Estimated by a model fitted to DFT

We ran ML-predicted r²SCAN on diffusion of carbon-site cadmium via carbon vacancies in 4H-SiC [P6_3mc] (q = +2) and found that its migration barrier is 4.67 eV.
When Ge on Al's site next to N on Al's site in wurtzite AlN [P63mc] is calculated with surrogate HSE, the E_bind (Ge_Al^+ + N_Al^+ -> (Ge_Al–N_Al)^2+, energy released on pairing) is -0.22 eV.